K$_2$Cu$_2$NiCl$_6$ in No. 2
functional: ML-r2SCAN+U+rVV10
energy offset ΔE to the next same-spin valence band: 0.021 eV

Rb$_2$NpPuTe$_4$ in No. 10
functional: ML-r2SCAN+rVV10
energy offset ΔE to the next same-spin valence band: 0.187 eV

Ag$_2$VI$_5$ in No. 8
functional: ML-r2SCAN+U+rVV10
energy offset ΔE to the next same-spin valence band: 0.061 eV

Y$_2$Ta$_2$Mn$_5$Cr$_2$S$_{12}$O$_8$ in No. 2
functional: ML-r2SCAN+U
energy offset ΔE to the next same-spin valence band: 0.114 eV